Estimates, from a fitted model

Table. ML-estimated photoelectric work function [electron volts].
Ag₂Hg₃(SnS₄)₂ = 5.35
LuGaO₃ [P6₃cm] = 4.25
LiLuSn = 3.24
Mo₅O₆ = 4.62
Cs10ZnSb4 = 2.07
SbS₁₄ = 5.10
PbBi₁.₅Sb₀.₅Te₄ = 5.12
Ca3MnO = 2.87
Rb₂SeBr₆ = 5.17
Ca₃VO = 2.81
BaIn₄Se₇ = 4.98
Fe₀.₀₂Ni₀.₉₈B₆ = 5.36
Li₂DyGaGe₂ = 3.22
Hf₀.₇₅Zr₀.₂₅B₂ = 4.29
TlBi₀.₅Sb₀.₅Te₂ = 4.75
Li₆Ho₃As₅ = 3.03
ZrS₁.₆₆Se₀.₃₄ = 5.29
LiAgCl2 [Cmcm] = 5.21
BaGa6 = 3.68
TlBi0.09Ga0.91Te2 = 5.03
Fe₃Sn₈Au₂ = 4.41
Cs1.5Rb0.5Te [Pnma] = 2.45
Sc₀.₅₂₂Y₀.₃₄₈B₂ [P6/mmm] = 3.70
LiCaS₂ [Pnma] = 4.68